Properties predicted by machine learning (not simulated directly):

formula & space group & case & functional & remark & result \\
\hline
Zr$_2$Pd intermetallic & Fmmm & - & ML-r²SCAN & - & formation enthalpy -0.44 eV/atom \\
Sr7Zr(BO3)6 & R-3 & O vacancy & ML-DD-RSH-CAM & further charges may be stable & ε(0/-1) − E$_v$ 7.05 eV \\
La$_3$TeN & C2/m & - & ML-r²SCAN+rVV10 & - & ħω_p 1.86 eV \\
yttrium mononitride & Fm$\bar{3}$m & Ge atom occupying a N lattice site (Ge$_\text{N}$) & ML-HSE06 & further charges may be stable & ε(0/-1) − E$_v$ 0.97 eV \\